Calculated results with some random noise added

Within approximate HSE06, the nearest-neighbour pair of F at an interstitial site and the Ge monovacancy in zinc-blende SiGe (an ordered alloy) (remark: v_Ge–F_i(+1) can rearrange into a lower defect; v_Ge–F_i can rearrange into a lower defect; v_Ge(0) can rearrange into a lower defect; F_i(+1) can rearrange into a lower defect; F_i can rearrange into a lower defect) is found to have a binding energy for v_Ge(0) + F_i(+1) → v_Ge–F_i(+1) of 2.35 eV.

Within approximate HSE06, the V_N-H_i pair in h-BN [P63/mmc] is found to have a complex binding energy, v_N(+1) + H_i(+1) → v_N–H_i(+2) of -0.47 eV.